Estimates for ideal, clean interfaces

[surrogate r2SCAN+rVV10] bcc Cs(110)/trigonal BaMg2As2(0001) (remark: this method failed a lab check: work of separation): work per unit area to separate the interface into two free surfaces = 0.31 J/m²
[surrogate r2SCAN+rVV10] hexagonal Re(10-10)/hexagonal TaB2(10-11): work per unit area to separate the interface into two free surfaces = 4.35 J/m²
[surrogate r2SCAN+rVV10] C2/c Ba2ZnO3(001) on Fm-3m NaCl(100): work per unit area to separate the interface into two free surfaces = 0.46 J/m²
[surrogate r2SCAN+rVV10] fcc Pd(100)/δ-ZnCl2(100) (remark: this method failed a lab check: work of separation): work per unit area to separate the interface into two free surfaces = 1.11 J/m²